However they are worded, all statements below give machine-learned estimates of the named method's results, not calculations or measurements. Some random noise has been added.

[estimated hybrid DFT (HSE06)] The binding energy (cost of moving the two defects far apart, all species neutral) for the first-neighbour pair formed by one Pt atom adsorbed on the sheet and O on the Se sublattice in ML MoSe₂ is 0.26 eV.
According to estimated r2SCAN+rVV10, the impurity-modified work of separation for TaSi₂(112̄1) (C40 type) covered first with Cl at a dose of 6.1e14 cm^-2 and then with Au(111) (remark: this method has passed no lab check, and failed one on pairs that react) equals 0.3 J m⁻².
The value we adopt for the estimated hybrid DFT (HSE06) pair binding energy (neutral defects, energy cost of separating the pair) of a pair made of substitutional Li on the Al site and substitutional Sb on the Al site in corundum (Al₂O₃) is about 7.4 eV.
For a system consisting of the complex formed by a Hf interstitial and a Ge substitutional on Al in rhombohedral perovskite lanthanum aluminate, the estimated hybrid DFT (HSE06) binding energy for neutral defects (positive if bound) is 0.8 eV.
Estimated DFT (r2SCAN) | a single In atom replacing Si at the AuAl₂ (fluorite type)/Si(001) interface (remark: an idealized interface) | segregation energy (final minus initial energy as the dopant leaves the semiconductor interior for the best interface site) | -1.3 eV
The estimated hybrid DFT (HSE06) value of the binding energy (positive if they attract) (between neutral defects) for a vacancy of O next to Ni on Mg's site in MgO (Fm-3m) is about 1.9 eV.
If estimated DFT (r2SCAN) is used for MgIn on Si(001) with As on the Si sublattice at the interface (remark: an idealized interface), the resulting interface segregation energy (lowest-energy interface site minus semiconductor bulk site) is -0.8 eV.
What does estimated DFT (r2SCAN) give for the dopant segregation energy (best interface site relative to the semiconductor interior, negative if the interface is preferred) of an interstitial H atom at the SiGe(001) face beneath a layer of VSi₂ (remark: an idealized interface)? -1.92 eV.
The predicted work of separation (relaxed separated slabs minus the joined interface, per unit area, with the impurity on its preferred side) for the interface between Pt(001) and Li-terminated LiAlO₂(101) (γ-LiAlO2 type) containing S at an areal density of 2.4 nm^-2 (remark: not checked against measurements), using estimated DFT (r2SCAN), is 0.7 J m⁻².
For a system consisting of Ta₂C(0001) (anti-CdI2 type) coated with Li(110), with C impurities at 7.4e14 cm⁻² at the boundary (remark: this method has passed no lab check, and failed one on pairs that react), the estimated r2SCAN+rVV10 relaxed separation work (lower of the values for leaving the impurity on the film or on the substrate) is about 3.0 J m⁻².
The estimated hybrid DFT (HSE06) prediction for the E_bind (positive means attraction) for neutral defects of C on S's site next to Mg on W's site in 2H-WS2 (P63/mmc) is 0.7 eV.
For Sr on Ge's site next to interstitial Co in zinc-blende SiGe (F-43m, an ordered alloy), estimated hybrid DFT (HSE06) gives the complex binding energy (neutral pair from neutral constituents, energy released on pairing) as 2.3 eV.
If you need the binding energy (positive if they attract) (between neutral defects) for Te on As's site next to interstitial Mn in zinc-blende GaAs (F-43m), estimated hybrid DFT (HSE06) gives about 0.42 eV.
For a pair made of substitutional P on the O site and substitutional Ag on the Mg site in MgO, the estimated hybrid DFT (HSE06) binding energy (positive if they attract) (between neutral defects) is 1.33 eV.
Note on the nitrogen-aluminum pair (Nᵢ–Al_Ge) in tetragonal germanium dioxide: E_bind (neutral defects, positive means attraction) with estimated hybrid DFT (HSE06) is 1.19 eV.
The estimated DFT (r2SCAN) prediction for the segregation energy of substitutional In at the plane of contact between Cd and Si(001) (remark: an idealized interface) is about -1.4 eV.
For the relaxed film-substrate work of separation for Hf-terminated SrHfO₃(101) (orthorhombic perovskite type) coated with In(101), with 4.5 atoms of F per square nanometre at the boundary (remark: not checked against measurements), the estimated DFT (r2SCAN) value is about 1.0 J m⁻².
